Machine-learning estimates, not calculations

With estimated r2SCAN+rVV10, we obtain for Fm-3m TbN (100) on Cmc21 BaZnF4 (010) a work of separation of 0.75 J/m².
Calculations on I4/mcm Ta2Ni(110) on P42/mnm IrO2(100) with estimated r2SCAN+rVV10 yield a work of separation of 5.59 J/m².
With estimated r2SCAN+rVV10, we obtain for R-3m B (01-12) on Fm-3m K2SnCl6 (100) a work of separation of 0.54 J/m².
Calculations on I4/m Nb5Se4(100) on R-3m Sr2NBr(0001) with estimated r2SCAN+rVV10 (remark: this method failed a lab check: work of separation) yield a work of separation of 0.63 J/m².
With estimated r2SCAN+rVV10, we obtain for I4/m Ti4O5 (100) on Fm-3m ScN (100) (remark: this method failed a lab check: work of separation) a work of separation of 1.35 J/m².
Calculations on Pnma SrHfO3 (010) on Pnma Sb2Se3 (100) with estimated r2SCAN+rVV10 yield a work of separation of 0.5 J/m².
With estimated r2SCAN+rVV10, we obtain for Fm-3m Pd (100) on Pnma P2O5 (100) (remark: this method failed a lab check: work of separation) a work of separation of 0.37 J/m².
With estimated r2SCAN+rVV10, we obtain for Pm-3m LaB6 (111) on Pnnm Ti2Se (010) a work of separation of 2.11 J/m².
With estimated r2SCAN+rVV10, we obtain for I-4 Ti3Ge (110) on Fm-3m Au (111) a work of separation of 3.12 J/m².
With estimated r2SCAN+rVV10, we obtain for Pd (111)/TiAl-terminated Ti3AlN (001) (antiperovskite type) (remark: this method has passed no lab check, and failed one on pairs that react) a work of separation of 4.57 J/m².
Calculations on V (110)/Ta-terminated Ta2B (001) (CuAl2 type) with estimated r2SCAN+rVV10 (remark: this method has passed no lab check, and failed one on pairs that react) yield a work of separation of 5.01 J/m².
Calculations on Pm-3m YMg (100) on Pm-3m LaZn (110) with estimated r2SCAN+rVV10 yield a work of separation of 1.86 J/m².
Calculations on Pbcn W2C (111) on P4/nmm ZrSiS (001) with estimated r2SCAN+rVV10 yield a work of separation of 2.12 J/m².
Calculations on P-6m2 WC (11-20) on Pm-3m RuAl (110) with estimated r2SCAN+rVV10 yield a work of separation of 4.56 J/m².
Calculations on I-43d Y2C3 (110) on Pnma Sr3SiO (100) with estimated r2SCAN+rVV10 (remark: this method failed a lab check: work of separation) yield a work of separation of 1.59 J/m².